Surrogate-model predictions

HoTe(100) [Fm-3m]/V3B4(110) [Immm] junction | ML-estimated r2SCAN+rVV10 | work of separation: 2.1 J/m²
Im-3m Nb(100) on Pm-3m NbRh3(111) | ML-estimated r2SCAN+rVV10 | work of separation: 4.6 J/m²
RuTe2(111) [Pa-3]/Sr3P2O8(0001) [R-3m] junction | ML-estimated r2SCAN+rVV10 | work of separation: 0.4 J/m²
HfN(100) [Fm-3m]/Nb5Si3(100) [I4/mcm] junction | ML-estimated r2SCAN+rVV10 | work of separation: 2.7 J/m²
ZrIr3(111) [Pm-3m]/ZnPtF6(01-12) [R-3] junction | ML-estimated r2SCAN+rVV10 (remark: this method failed a lab check: work of separation) | work of separation: 1.5 J/m²
LuPd(111) [Pm-3m]/As2Se3(010) [P21/c] junction | ML-estimated r2SCAN+rVV10 (remark: this method failed a lab check: work of separation) | work of separation: 2.9 J/m²
Si3N4(10-10) [P31c]/ZrMo2O8(001) [C2/c] junction | ML-estimated r2SCAN+rVV10 | work of separation: 1.4 J/m²
SrNb4O6(001) [P4/mmm]/Ba3V2O8(0001) [R-3m] junction | ML-estimated r2SCAN+rVV10 (remark: this method failed a lab check: work of separation) | work of separation: 0.8 J/m²